Machine-learning estimates, not calculations

Q: What does estimated r²SCAN+rVV10 give for Th3P4-type Th₃Sb₄ (110) covered by hexagonal Mg (0001) (remark: this method failed a lab check: work of separation)?
A: The work of separation (WoS) is 1.15 J/m^2.

Task: estimate the estimated r²SCAN+rVV10 result for cubic HfN (100) covered by tetragonal InBi (001).
Answer: work of separation (WoS) 1.14 J/m^2

Task: estimate the estimated r²SCAN+rVV10 result for rhombohedral Cs₂O (0001) covered by PuBr3-type DyCl₃ (010).
Answer: work of separation (WoS) 0.46 J/m^2

Q: What does estimated r²SCAN+rVV10 give for hexagonal TaSi₂ (0001) covered by CsCl-type PrHg (111)?
A: The work of separation (WoS) is 2.46 J/m^2.

Task: estimate the estimated r²SCAN+rVV10 result for cubic C (111) covered by trigonal MgI₂ (0001).
Answer: work of separation (WoS) 0.66 J/m^2

Q: What does estimated r²SCAN+rVV10 give for Pm-3m FeNi3(111) on Fm-3m CaF2(111) (remark: this method failed a lab check: work of separation)?
A: The work of separation (WoS) is 0.6 J/m^2.

Task: estimate the estimated r²SCAN+rVV10 result for Pnma TiSi(001) on I4/mcm V5Si3(110).
Answer: work of separation (WoS) 3.71 J/m^2

Q: What does estimated r²SCAN+rVV10 give for cubic CaO (100) covered by orthorhombic Cr₃C₂ (001) (remark: this method failed a lab check: work of separation)?
A: The work of separation (WoS) is 1.19 J/m^2.